Estimated by a model fitted to DFT

Calculations on the Ga–Y complex (Ga(Ge)–Y(Ge)) in α-quartz germanium oxide with estimated hybrid DFT (HSE06) yield a binding energy (positive if they attract) (Ga_Ge(0) + Y_Ge(+1) → Ga_Ge–Y_Ge(+1)) of 1.55 eV.
Calculations on As on C's site next to In on C's site in 4H-SiC (space group P63mc) with ML-hybrid DFT (HSE06) yield a binding energy (positive if they attract) (As_C(+1) + In_C(-1) → As_C–In_C(0)) of 0.24 eV.
Calculations on the Al–vacancy complex (Al(Si)–V(Si)) in quartz (silicon(IV) oxide) (space group P3221) with estimated hybrid DFT (HSE06) yield a binding energy (positive if they attract) (between neutral defects) of 1.82 eV.
Calculations on the S–Zn complex (S(O)–Zn(In)) in bixbyite indium sesquioxide with ML-estimated hybrid DFT (HSE06) yield a binding energy (positive if they attract) (Fermi level at the host's own trapped hole's level) of 2.73 eV.
Calculations on the Se–vacancy complex (Se(Ge)–V(Ge)) in zinc blende SiGe (ordered alloy) with estimated hybrid DFT (HSE06) yield a binding energy (positive if they attract) (Se_Ge(0) + v_Ge(-2) → Se_Ge–v_Ge(-2)) of 1.64 eV.
With ML-predicted hybrid DFT (HSE06), we obtain for the Cl–P complex (Cl(O)–P(Al)) in rhombohedral lanthanum aluminum oxide a binding energy (positive if they attract) (between neutral defects) of 0.71 eV.
Calculations on the Mn–N complex (Mn(Sn)–N(O)) in tetragonal rutile tin(IV) oxide with surrogate hybrid DFT (HSE06) yield a binding energy (positive if they attract) (Mn_Sn(0) + N_O(0) → Mn_Sn–N_O(0)) of 0.29 eV.
Calculations on the Cl–H complex (Cl(N)–H(i)) in AlN (aluminium nitride) with ML-hybrid DFT (HSE06) yield a binding energy (positive if they attract) (Cl_N(0) + H_i(-1) → Cl_N–H_i(-1)) of 0.52 eV.
Calculations on the P–Ti complex (P(Y)–Ti(Y)) in cubic yttrium(III) oxide with estimated hybrid DFT (HSE06) yield a binding energy (positive if they attract) (between neutral defects) of 0.76 eV.
Calculations on the K–vacancy complex (K(Si)–V(Si)) in beta-trisilicon tetranitride (space group P63/m) with estimated hybrid DFT (HSE06) yield a binding energy (positive if they attract) (K_Si(-1) + v_Si(-1) → K_Si–v_Si(-2)) of 3.14 eV.
Calculations on Y on Ga's site next to interstitial vanadium (V, which isn't a vacancy) in InGaZnO4 (space group P2/m) (an ordered alloy) with surrogate hybrid DFT (HSE06) yield a binding energy (positive if they attract) (Y_Ga(0) + vanadium_i(+2) → Y_Ga–vanadium_i(+2)) of 0.22 eV.
With ML-predicted hybrid DFT (HSE06), we obtain for the Zn–Cu complex (Zn(C)–Cu(i)) in cubic diamond (carbon) a binding energy (positive if they attract) (Fermi level at the valence band's top) of 1.3 eV.